Estimated by a model fitted to DFT

At the surrogate HSE06 level, the V_O-V_O pair in monoclinic ZrO2 shows a binding energy (positive if they attract) (Fermi level at the conduction band's bottom) of 0.21 eV.

At the estimated HSE06 level, a vacancy of Si next to interstitial H in alpha-quartz SiO2 (P3221) shows a binding energy of the -3 complex of 4.68 eV.

At the ML-HSE06 level, an interstitial Be atom with a single P atom replacing Si as its nearest neighbour in 4H-SiC (P63mc) shows a binding energy (positive if they attract) (P_Si(+1) + Be_i(+2) → P_Si–Be_i(+3)) of -1.1 eV.

According to ML-predicted HSE06, Ga at a site normally held by Al and the O interstitial side by side in w-AlN has a binding energy associated with Ga_Al(0) + O_i(+1) → Ga_Al–O_i(+1) of 0 eV.

At the ML-HSE06 level, Cl occupying one C site adjacent to a single Cl atom replacing C in diamond shows a pair binding energy for a Fermi level at the conduction band's bottom of 4.43 eV.

According to estimated HSE06, the Sc_Ga-Cl_i pair in wurtzite GaN (P63mc) has a binding energy for E_F pinned at mid-gap of 0.45 eV.

According to ML-predicted HSE06, a nearest-neighbor pair of Ni in place of one In atom and substitutional Al on the In sublattice in bixbyite In2O3 (Ia-3) has a binding energy for Al_In(+1) + Ni_In(+1) → Al_In–Ni_In(+2) of 0.13 eV.

According to surrogate HSE06, C at an interstitial site as a nearest neighbour of one C atom in place of a host Te atom in zinc-blende ZnTe has a neutral complex dissociation energy of 3.26 eV.